Learned estimates of DFT results for real and hypothetical materials.

Q: What does ML-r2SCAN+rVV10 give for a tetragonal CaGaInSe4(100) slab in P4/nbm?
A: The ionization potential (IP) is 6.46 eV.

Q: What does ML-DFT-r2SCAN give for tetragonal Cu4HfSe4 in I-42m (remark: without LO-TO splitting)?
A: The highest phonon wavenumber at q = 0 (without LO–TO splitting) is 265 cm⁻¹.